Provenance: each value below was estimated by a machine-learned model emulating the named method, and none was calculated or measured. Some random noise has been added.

Property: film-substrate work of separation (including relaxation, with the impurity remaining on the surface where it is more stable); system: a film of La(111) on TiN(001) with 8.4e14 N atoms per square centimetre at the interface (remark: this method has passed no lab check, and failed one on pairs that react); ML-predicted r2SCAN+rVV10 value: about 0.78 J m-2.
Within ML-predicted DFT (r2SCAN), the interfacial work of separation (both surfaces relaxed, impurity retained by the one that binds it more strongly) for Pt(001) on HfSiO$_4$(100) with O impurities at 4.3e14 cm⁻² between them (remark: not checked against measurements) comes to 0.75 J m-2.
The interfacial work of separation that ML-predicted DFT (r2SCAN) assigns to an overlayer of Co(0001) on rock salt-structured TaN(110) with an amount of Al equivalent to 0.30 ML at the buried interface (remark: not checked against measurements) is 3.4 J m-2.
The ML-predicted DFT (r2SCAN) result for the relaxed separation work (lower of the values for leaving the impurity on the film or on the substrate) of the In(101)/Sr-terminated SrMoO$_3$(001) interface with Al impurities at 3.8e14 cm⁻² (remark: not checked against measurements) is 0.99 J m-2.
For a film of Pb(111) on HfGeO$_4$(112) with a sheet density of 2.3e14 N atoms per cm² at the interface (remark: not checked against measurements), the ML-predicted DFT (r2SCAN) interfacial work of separation is 0.6 J m-2.
The ML-predicted r2SCAN+rVV10 number for the interfacial work of separation of the NiAl(110)/MoB(110) interface after the addition of a sheet density of 2.7e14 B atoms per cm² (remark: this method has passed no lab check, and failed one on pairs that react) is about 3.8 J m-2.
For the relaxed work of separation (impurity left on the energetically preferred surface) for the Cu(111)/corundum-structured In$_2$O$_3$(0001) stack with 6.4e14 atoms/cm² of H between the layers (remark: not checked against measurements), the ML-predicted DFT (r2SCAN) value is about 0.58 J m-2.
Result for W(110) on V$_2$C(111) with 9.0e14 B atoms per square centimetre where the two meet (remark: this method has passed no lab check, and failed one on pairs that react), ML-predicted r2SCAN+rVV10 level, relaxed interfacial work of separation: 5.6 J m-2.
Note on the Ba(110)-on-VC(110) interface carrying P at a coverage of 2.33 ML (remark: this method has passed no lab check, and failed one on pairs that react): relaxed work of separation (cost per unit area of detaching the film, with the impurity on the more favourable face) with ML-predicted r2SCAN+rVV10 is about 1.06 J m-2.
The ML-predicted DFT (r2SCAN) number for the separation energy per unit area (after relaxation, impurity kept on the side that minimizes the energy) of a layer of Sb(0001) on a substrate of Pd$_2$Si(11-21) with 3.8e14 P atoms per square centimetre sandwiched between them (remark: not checked against measurements) is 0.3 J m-2.
Method: ML-predicted DFT (r2SCAN); property: interfacial work of separation (both surfaces relaxed, impurity retained by the one that binds it more strongly); structure: the TiN(001)/WC-terminated W$_2$C(110) interface with 12.5 atoms of S per square nanometre (remark: not checked against measurements); value: 0.7 J m-2.
As for CuAu(101)/4H-structured SiC(10-10) with Mn at 13.7 atoms per nm² between film and substrate (remark: not checked against measurements), the relaxed work of adhesion with ML-predicted DFT (r2SCAN) comes out at 2.74 J m-2.
Result for Pb(001) bonded to B-terminated NbB$_2$(0001) with Cl at 14.0 atoms per nm² in between (remark: this method has passed no lab check, and failed one on pairs that react), ML-predicted r2SCAN+rVV10 level, relaxed film-substrate work of separation: about 0.4 J m-2.
Note that the ML-predicted DFT (r2SCAN) work of adhesion (energy per area to part the interface into relaxed surfaces, leaving the impurity where the energy is lower) for Mo(110) on Mo$_2$N(001) with 1.0e15 atoms/cm² of C trapped beneath the film (remark: not checked against measurements) is 2.8 J m-2.
For Al$_3$Sc(111) in contact with AlF$_3$(01-12) across an interface containing C at a dose of 4.2e14 cm^-2 (remark: not checked against measurements), the relaxed separation work expected from ML-predicted DFT (r2SCAN) is 0.8 J m-2.
In the ML-predicted DFT (r2SCAN) description of an interface holding B at an areal density of 6.6 nm^-2 between Co(0001) and TiC(110) (remark: not checked against measurements), the relaxed work of separation (cost per unit area of detaching the film, with the impurity on the more favourable face) is 4.96 J m-2.
Within the ML-predicted DFT (r2SCAN) approximation, the relaxed film-substrate work of separation for Rh(111) deposited over S at 0.47 monolayer coverage on rutile-structured TiO$_2$(101) (remark: not checked against measurements) takes the value 0.0 J m-2.
Question: For an overlayer of Pd(111) on Ti-terminated TiB$_2$(0001) with C at an areal density of 12.6 nm^-2 at the buried interface (remark: not checked against measurements), what is the relaxed work of separation (impurity left on the energetically preferred surface) in ML-predicted DFT (r2SCAN)? Answer: 2.5 J m-2.
